crystal & symmetry & method & remark & result \\
\hline
Rh(111) in contact with LaB$_6$(111) & - & ML-r2SCAN+rVV10 & this method failed a lab check & work of separation W$_{sep}$ 3.30 J/m2 \\
CuAu(101) in contact with Sr-terminated SrHfO$_3$(101) & - & ML-r2SCAN+rVV10 with HSE06 band edges & - & electron barrier height 2.98 eV \\
non-crystalline Te$_{0.5}$Si$_{0.32}$Se$_{0.18}$ & - & ML-r2SCAN with HSE06's shift & a learned potential made the glass; this method failed a lab check & predicted E$_g$ (Tauc) 1.35 eV \\
HoPd5Si & P4/mmm & ML-r2SCAN & 4f levels left out & predicted band gap 0.00 eV \\